Estimated by a model fitted to DFT

Formula; Theory; Remark; Work of separation W_sep [J m-2]
Pt3Ge2(100) (Pnma)/Mo3Ge(110) (Pm-3n); ML-r2SCAN+rVV10; -; 4.15
TiO2(101) (I41/amd)/ZnGa2O4(111) (Fd-3m); ML-r2SCAN+rVV10; -; 1.43
AuBr(001) (P42/ncm)/BaO(100) (Fm-3m); ML-r2SCAN+rVV10; -; 0.26
Pnma Pd3B(001) on Cmc21 Ge2ON2(110); ML-r2SCAN+rVV10; this method failed a lab check: work of separation; 2.04
PbF2(110) (Fm-3m)/CuRhO2(01-12) (R-3m); ML-r2SCAN+rVV10; -; 0.98
NiS(02-21) (R3m)/V3Sb(100) (Pm-3n); ML-r2SCAN+rVV10; -; 3.39
C2/c SrGa4O7(110) on R-3m RbLaO2(10-14); ML-r2SCAN+rVV10; -; 1.47
Cu(100) (Fm-3m)/FeSn(20-21) (P6/mmm); ML-r2SCAN+rVV10; -; 2.62
Os(0001) on top of rock salt-structured KBr(110); ML-r2SCAN+rVV10; this method failed a lab check: a work of adhesion's change between two substrates; 0.54
P4/mmm PdHg(101) on Fm-3m Ag(110); ML-r2SCAN+rVV10; -; 2
MnF2(100) (P42/mnm)/YScO3(001) (Pnma); ML-r2SCAN+rVV10; -; 1.77
C2/m ZnV2O6(10-1) on Pnma GeS(100); ML-r2SCAN+rVV10; -; 0.5
P42/mnm Ti2N(110) on Pm-3m Sr3SnO(100); ML-r2SCAN+rVV10; -; 2.02
IrP3(100) (Im-3)/BaMoO4(001) (I41/a); ML-r2SCAN+rVV10; -; 0.57
Sb(0001) on top of rock salt-structured NaCl(110); ML-r2SCAN+rVV10; this method failed a lab check: a work of adhesion's change between two substrates; 0.25
SrNbO3(010) (Pnma)/FePt(001) (P4/mmm); ML-r2SCAN+rVV10; -; 3.03
SrTl(110) (Pm-3m)/LaSeF(10-12) (P63/mmc); ML-r2SCAN+rVV10; this method failed a lab check: work of separation; 1.39
LuMg(110) (Pm-3m)/Pd3S(001) (Cmcm); ML-r2SCAN+rVV10; -; 3.71
MoO2(101) (P42/mnm)/AgCoO2(0001) (P63/mmc); ML-r2SCAN+rVV10; this method failed a lab check: work of separation; 1.58
Fm-3m Ni(110) on Pca21 PtGeSe(100); ML-r2SCAN+rVV10; this method failed a lab check: work of separation; 2.6
Sc3InN(110) (Pm-3m)/Ag2SiS3(001) (P21/c); ML-r2SCAN+rVV10; this method failed a lab check: work of separation; 2.05
Mo3B2(201) (P4/mbm)/FeSi(110) (P213); ML-r2SCAN+rVV10; this method failed a lab check: work of separation; 4.36
LaRh2(110) (Fd-3m)/GaP(110) (F-43m); ML-r2SCAN+rVV10; this method failed a lab check: work of separation; 2.48
Pm-3m NbRh3(100) on Pnma IrGe(011); ML-r2SCAN+rVV10; -; 3.81
Ir(111) (Fm-3m)/ZnO(10-10) (P63mc); ML-r2SCAN+rVV10; this method failed a lab check: work of separation; 1.86
KAs(001) (P212121)/4H SiC(10-10); ML-r2SCAN+rVV10; -; 0.84
NiSb(0001) (P63/mmc)/MnF2(100) (P42/mnm); ML-r2SCAN+rVV10; this method failed a lab check: work of separation; 0.86
Pm(0001) (P63/mmc)/ZnS(111)A (F-43m); ML-r2SCAN+rVV10; this method failed a lab check: work of separation; 2.05
Pnma PrScO3(001) on F-43m CdS(110); ML-r2SCAN+rVV10; -; 1.2
MgBr2(0001) (P-3m1)/Y3TaO7(110) (C2221); ML-r2SCAN+rVV10; -; 0.32
Pd(001) on NiGe(111) (MnP structure); ML-r2SCAN+rVV10; this method has passed no lab check, and failed one on pairs that react; 3.81
Nb(110) on top of pseudobrookite-structured Ta3N5(011); ML-r2SCAN+rVV10; this method failed its lab check; 2.76